Predictions of a model fitted to DFT for real and hypothetical materials (not simulated directly).

According to ML-r²SCAN, crystalline Ti$_{3}$ReC$_{4}$ on a-Al$_{2}$O$_{3}$, with 4.5 interfacial O atoms per nm² (remark: a learned potential made the glass; this method failed a lab check) has an eWF of 4.05 eV.
According to ML-r²SCAN, the (100) surface of BaSO$_{3}$ (Pnma, No. 62) has an E$_{surf}$ of 0.39 J m⁻².
At the ML-r²SCAN level, ScHf2Ni3 (P4/mmm) shows an incompressibility of 141 GPa.
At the ML-r²SCAN+rVV10 level, Ge11H22C6N2O9 (P21/c) shows a m$_{e}$* of 1.24 m₀.
At the ML-HSE06 level, Zr on Nd's site in Nd2Mo4O15 (P-1) (remark: further charges may be stable; 4f levels left out) shows a (+/0) donor level above the valence band of 3.61 eV.
At the ML-r²SCAN level, double perovskite NbLa$_{2}$LiO$_{6}$ (remark: without LO-TO splitting) shows a highest-frequency Γ mode without LO–TO splitting of 721 cm-1.
According to ML-r²SCAN+rVV10 with HSE06 band edges, Sm on K's site in KLiS (P4/nmm) (remark: further charges may be stable; 4f levels left out) has a (+/0) donor level above the valence band of 3.72 eV.
According to ML-HSE06, BiBa$_{3}$BO$_{3}$ (P6$_{3}$/mmc, No. 194) has an ε$_{∞}$ of 5.19.
At the ML-r²SCAN level, the (112) surface of TiO$_{2}$V (Immm, No. 71) shows an E$_{vac}$ − E$_{F}$ of 3.11 eV.
At the ML-r²SCAN level, ZrZnN$_{2}$ (R-3m, No. 166) shows an ε$_{∞}$ of 8.6.
At the ML-r²SCAN level, CoMn on a-HfO$_{2}$ (remark: a learned potential made the glass) shows a work of separation W$_{sep}$ without relaxation of 2.35 J m⁻².
According to ML-HSE06+D3, ZnSnO3 (R-3) has a formation energy of -1.63 eV/atom.